BaPb4S5 [Immm], temperature: 300 K | ML-r2SCAN+rVV10 | isotopically pure lattice thermal conductivity: 1.1 W/(m K)
Cs4ZnSnSb2Se2 [Pccm], temperature: 300 | ML-r2SCAN meta-GGA | mean lattice thermal conductivity with one isotope of each element at 300 K by the Boltzmann equation in r2SCAN: 0.5 W/(m K)
RbYHf2O6 [P2/m], temperature: 300 K | ML-r2SCAN meta-GGA | isotopically pure lattice thermal conductivity: 6 W/(m K)
SrGaBS4 [R32] | ML-r2SCAN+rVV10 | mean lattice thermal conductivity with one isotope of each element at 300 K by the Boltzmann equation in r2SCAN: 1.7 W/(m K)
Sr2In2O5 [R3m] | ML-r2SCAN meta-GGA | mean lattice thermal conductivity with one isotope of each element at 300 K by the Boltzmann equation in r2SCAN: 4 W/(m K)
CaLa4CdO8 [R-3m], temperature: 300 | ML-r2SCAN meta-GGA | mean lattice thermal conductivity with one isotope of each element at 300 K by the Boltzmann equation in r2SCAN: 4 W/(m K)
Mg2Al2S2Se3 [P-3m1], temperature: 300 K | ML-r2SCAN+rVV10 | isotopically pure lattice thermal conductivity: 9 W/(m K)
NaYCoWO6 [P2_1], temperature: 300 K | ML-r2SCAN+U | isotopically pure lattice thermal conductivity: 4 W/(m K)
Ag2Cu2O2(SeO3) [P2_1/m], temperature: 300 K | ML-r2SCAN meta-GGA | isotopically pure lattice thermal conductivity: 1.3 W/(m K)
Ba2RhH5 [I4mm], temperature: 300 K | ML-r2SCAN meta-GGA | isotopically pure lattice thermal conductivity: 3 W/(m K)
In3PS3 [Pmn2_1] | ML-r2SCAN+rVV10 | mean lattice thermal conductivity with one isotope of each element at 300 K by the Boltzmann equation in r2SCAN: 3 W/(m K)
BeAl2SiAs4 [Pc], at 300 K | ML-r2SCAN meta-GGA | isotopically pure lattice thermal conductivity: 63 W/(m K)